Within ML-DFT-r2SCAN, rhombohedral Sc₂TaAl₃ [R3̄m] is found to have a maximum plasma energy ħω_p of 3.78 eV.